To the reader: each result here is what a machine-learned model estimates the named functional would give, not a calculation or measurement. Some random noise has been added.

For F$_{i}$-P$_{Si}$ in sinoite (disilicon dinitride oxide), the E$_b$ for neutral pair from neutral constituents (energy released on pairing) at the estimated HSE06 level of theory is 4.3 eV.
In the estimated HSE06 description of a defect pair of substitutional Ru and Cl in an interstitial position (Ru(Si)–Clᵢ) in Si, the complex binding energy (positive if bound) for neutral defects is 0.04 eV.
In the case of zinc at an interstitial site at the boundary between Si (111) and a film of Ti3Pt5 (remark: an idealized interface), the bulk-to-interface transfer energy (dopant energy at the best interface site minus that in the semiconductor) from estimated r2SCAN is -2.1 eV.
The table lists the estimated r²SCAN+rVV10 film-substrate work of separation (including relaxation, with the impurity remaining on the surface where it is more stable) for a layer of Re (0001) on a substrate of La2SiO5 (-101) with 4.1 atoms of carbon per square nanometre sandwiched between them (remark: this method failed a lab check: a work of adhesion's change between two substrates) as 1.3 J/m^2.
For the binding energy (positive if they attract) (between neutral defects) for a defect pair of substitutional Hf and substitutional C (HfGe–CGe) in α-Ge, the estimated HSE06 value is 1.4 eV.
